ScInSn (space group I41/amd), neutral V_Sc, Sc-rich by ML-DFT (r2SCAN) => formation enthalpy 1.83 eV
a-HfO2 with a crystalline V3WN4 metal gate by ML-DFT (r2SCAN) (remark: a learned potential made the glass) => unrelaxed Wad 2.00 J/m²